Within ML-r2SCAN+rVV10, melt-quenched amorphous As5Te95 (at.%) (remark: a learned potential made the glass) is found to have an average coordination number of 2.
Co2Ga2Ti (Immm) was studied in ML-DFT-r2SCAN, where its maximum plasma energy ħω_p equals 3.7 eV.
CsI6MgV (Pm) was studied in ML-r2SCAN+U+rVV10 shifted to the HSE06 gap, where its index of refraction at 589 nm equals 2.2.
CuPd(110) on Ta-terminated 211 MAX-type Ta2AlC(0001) was studied in ML-r2SCAN+rVV10, where its interface spacing equals 2.2 angstrom.
Within ML-r2SCAN+rVV10, rhombohedral RbLuSe2(10-14)/cubic ZrMo2(100) is found to have a minimum interfacial distance of 2.6 angstrom.
Within ML-DFT-r2SCAN, Ag5B5Ba2 (Pmmm) is found to have a volume-normalized absorption cross section of a small nanosphere in water (700–1350 nm) of 7.8 μm²/μm³.
Au9Cu2Ga (P4/mmm) was studied in ML-DFT-r2SCAN, where its ρλ equals 10 ×10⁻¹⁶ Ω m².
TlNi(CO3)(OH) (P-1) was studied in ML-r2SCAN+U+rVV10, where its volume equals 12 Å3/atom.
Within ML-DFT-r2SCAN, Au3GeZn4 (P4/mmm) is found to have a reflectivity for light of wavelength 550 nm of 75 %.
Fr3Ga2Mg3Np3Se11 (Cmcm) was studied in ML-r2SCAN+rVV10, where its mass density equals 6.1 g cm⁻³.
Within ML-DFT-r2SCAN, Au2Si3Y (I4/mmm) is found to have an interband imaginary permittivity ε″ at 2 eV of 20.
Within ML-DFT-r2SCAN, GaRh4TiZn2 (P4/mmm) is found to have an elastic stiffness constant C11 of 344 GPa.